Machine-learning estimates, not calculations

With surrogate DFT-r2SCAN, we obtain for Al_i diffusion in rutile germanium oxide (1+ charge state) a migration barrier of 1.31 eV.